Estimated by a model fitted to DFT

{"compound": "alpha-Al2O3", "space_group": "R-3c", "system": "Fe-Ge pair (Fe_Al–Ge_Al)", "method": "estimated HSE06", "remark": "shallow levels aren't counted", "transition level above valence band (-2/-3) [eV]": 7.68}
{"compound": "β-Ga2O3", "space_group": "C2/m", "system": "Ge on Ga's site next to interstitial Ga", "method": "estimated HSE06", "remark": "shallow levels aren't counted", "transition level above valence band (+2/0) [eV]": 4}
{"compound": "wurtzite GaN", "space_group": "P63mc", "system": "interstitial Be next to interstitial Ga", "method": "ML-predicted HSE06", "remark": "shallow levels aren't counted", "transition level above valence band (+5/+3) [eV]": 1.27}
{"compound": "wurtzite ZnO", "system": "In-Si pair (In_Zn–Si_O)", "method": "ML-estimated HSE06", "remark": "shallow levels aren't counted", "transition level above valence band (+5/+3) [eV]": 0.13}
{"compound": "monoclinic ZrO2", "space_group": "P21/c", "system": "Al on Zr's site next to interstitial Cr", "method": "ML-HSE06", "remark": "shallow levels aren't counted", "transition level above valence band (0/-1) [eV]": 4.29}
{"compound": "cubic Y2O3", "system": "Li-Zr pair (Li_Y–Zr_Y)", "method": "estimated HSE06", "remark": "shallow levels aren't counted", "transition level above valence band (0/-1) [eV]": 1.08}
{"compound": "h-BN", "system": "Al-O pair (Al_B–O_N)", "method": "surrogate HSE06", "remark": "shallow levels aren't counted", "transition level above valence band (+1/0) [eV]": 3.58}
{"compound": "monoclinic HfO2", "system": "K-K pair (K_i–K_i)", "method": "surrogate HSE06", "remark": "shallow levels aren't counted", "transition level above valence band (+2/0) [eV]": 5.17}
{"compound": "antiferrodistortive SrTiO3", "system": "C-Ga pair (C_Ti–Ga_O)", "method": "ML-HSE06", "remark": "shallow levels aren't counted", "transition level above valence band (+6/+5) [eV]": 0.24}
{"compound": "alpha-quartz SiO2", "space_group": "P3221", "system": "Al on Si's site next to interstitial H", "method": "surrogate HSE06", "remark": "shallow levels aren't counted", "transition level above valence band (+1/0) [eV]": 0.15}